Machine-learning estimates, not calculations

ML-r²SCAN+rVV10 predicts that P41212 Ti5Si4(100) on P63/mmc Dy(10-11) has a work of separation of 2.92 J/m².

ML-r²SCAN+rVV10 gives P-62m TaN(11-20) on Cmcm SrSn(010) a work of separation of 1.44 J/m².

ML-r²SCAN+rVV10 predicts that a Mg(0001) (P6₃/mmc)/Ta(111) (Im3̄m) stack has a work of separation of 2.55 J/m².

ML-r²SCAN+rVV10 gives a CdTe(110) (F4̄3m)/SnTe(100) (Fm3̄m) stack a work of separation of 0.44 J/m².

ML-r²SCAN+rVV10 gives a GeS(100) (Pnma)/AlTaO₄(001) (Pbcn) stack a work of separation of 0.39 J/m².

ML-r²SCAN+rVV10 predicts that a TaC(100) (Fm3̄m)/CoSn₂(101) (I4/mcm) stack has a work of separation of 1.38 J/m².

ML-r²SCAN+rVV10 gives a MnIr(110) (P4/mmm)/PdCu₃(110) (Pm3̄m) stack a work of separation of 3.77 J/m².

ML-r²SCAN+rVV10 predicts that a LiH(100) (Fm3̄m)/KCl(100) (Fm3̄m) stack has a work of separation of 0.16 J/m².

ML-r²SCAN+rVV10 gives a Li(100) (Im3̄m)/Ti₅Si₃(101̄0) (P6₃/mcm) stack a work of separation of 1.9 J/m².

ML-r²SCAN+rVV10 gives the Fe(110)/tungsten carbide-structured MoC(101̄0) interface (remark: this method has passed no lab check, and failed one on pairs that react) a work of separation of 5.58 J/m².

ML-r²SCAN+rVV10 gives a CdO(100) (Fm3̄m)/MgSiN₂(100) (Pna2₁) stack a work of separation of 1.94 J/m².

ML-r²SCAN+rVV10 predicts that Fd-3m MgCu2(100) on Pm-3m Sc3InN(100) has a work of separation of 2.51 J/m².